Output of a DFT surrogate:

Within ML-r²SCAN, Rb₂Zr₃OF₁₂ (space group R-3m) is found to have an estimated volume deformation potential of the minimum direct band gap of -2.52 eV.
FeB₂S₄O₁₆ (space group P2₁/c) was studied in ML-r2SCAN+U and HSE06, where its birefringence Δn equals 0.021.
Within ML-r2SCAN+rVV10, P-4m2 InGaAs2(100) [zincblende (110)] on I-42d CuGaSe2(110) is found to have a dipole potential step across the interface of -0.27 eV.
DyMg₃Al₄SnPd₁₆ (space group Imm2) was studied in ML-r²SCAN, where its perceptual lightness L* equals 80.6.